About these data: all values are estimated by a machine-learned model of the named method and are neither calculated nor measured. Some random noise has been added.

As for an extra chlorine atom between lattice sites at the buried interface of TaSn2-covered SiGe (100) (remark: an idealized interface), the bulk-to-interface transfer energy (dopant energy at the best interface site minus that in the semiconductor) with estimated DFT (r2SCAN) comes out at -2.1 eV.
What does estimated DFT (r2SCAN) give for the segregation energy (energy change on moving the dopant from inside the semiconductor to its most stable interface site) of substitutional germanium at the interface that silicon (100) forms with a-AlO1.29N0.14 (remark: an idealized interface; a learned potential made the glass)? 0.3 eV.
With exchange and correlation described by estimated hybrid DFT (HSE06), the binding energy (energy released on pairing) for neutral defects for O on Ge's site next to interstitial H in diamond-cubic Ge (Fd-3m) is 1.7 eV.
The estimated hybrid DFT (HSE06) binding energy E_b (positive means attraction) for neutral defects for In on C's site next to W on C's site in C (Fd-3m) is 1.1 eV.
